A machine-learned model estimated all of the following values to approximate the stated functional; they are not calculations or measurements. Some random noise has been added.

Based on estimated r²SCAN, the work of separation (relaxed separated slabs minus the joined interface, per unit area, with the impurity on its preferred side) for the Cu (111)/corundum-type Al2O3 (11-20) interface after the addition of an amount of boron equivalent to 1/4 ML (remark: not checked against measurements) is estimated at 0.95 J/m2.
We report the estimated r²SCAN segregation energy for a substitutional nitrogen atom at the buried interface of Ti-covered Si (110) (remark: an idealized interface) as about -3.1 eV.
Estimated HSE puts the interstitial-to-cluster binding energy for the complex formed when manganese at an interstitial site joins the vacancy-dopant cluster BV in diamond cubic Si (Fd-3m) (remark: all defects neutral) at 4.4 eV.
Estimated r²SCAN | Cu (111)/B-terminated NbB2 (0001) with carbon at an areal density of 6.7 nm^-2 between film and substrate (remark: not checked against measurements) | separation energy per unit area (after relaxation, impurity kept on the side that minimizes the energy) | 1.5 J/m2
In this work, the relaxed separation work (lower of the values for leaving the impurity on the film or on the substrate) for the Re (0001)/AlN (11-20) boundary decorated with fluorine at a dose of 5.0e14 cm^-2 (remark: not checked against measurements) at the estimated r²SCAN level is 1.72 J/m2.
The estimated HSE functional places the association energy (positive if bound) for neutral defects for a vacancy of Sb next to interstitial vanadium in zinc-blende GaSb (F-43m) at 2.0 eV.
